At ambient conditions the ML-estimated band gap of K₅Nb₂Se₄Br₉ is 2.20 eV.

At ambient conditions the ML-estimated band gap of Rb3Br2Se11 is 1.56 eV.

At ambient conditions the ML-estimated band gap of Nb₀.₈Mo₀.₂O₀.₈₉N is 3.49 eV.

At ambient conditions the ML-estimated band gap of AgBiBr₅.₁₄Cs₂I₀.₈₆ is 2.48 eV.